The numbers that follow are not calculations or measurements: all are machine-learned estimates of what the specified method would give. Some random noise has been added.

Estimated HSE06 pair stabilization energy (energy saved by combining two neutral defects into a neutral complex) for the W interstitial immediately neighbouring the La-on-Hf substitution in HfSiO4 (I41/amd): 6.1 eV.
If you need the interfacial dopant segregation energy for a single Pd interstitial at the TiNi (relaxed from COD 9010010)/SiGe(110) interface (remark: an idealized interface), estimated r2SCAN gives -2.10 eV.
Going by estimated r2SCAN+rVV10, the work of adhesion (energy per area to part the interface into relaxed surfaces, leaving the impurity where the energy is lower) for TaSi2(10-11) (C40 structure) covered first with Mg impurities at 1.2e15 cm⁻² and then with Sn(100) (remark: this method has passed no lab check, and failed one on pairs that react) should be 1.6 J/m2.
[estimated r2SCAN] The interface segregation energy (lowest-energy interface site minus semiconductor bulk site) for interstitial C at the buried interface of TaRh3-covered SiGe(001) (remark: an idealized interface) is about -2.1 eV.
